compound, space group, theory, daylight through a 10 nm film [%]
Sr4AlGaPd8Rh6, Cm, ML-DFT-r2SCAN, 25.4
Ag₂ZrSnTe₄, P2/m, ML-r2SCAN+rVV10, 27.0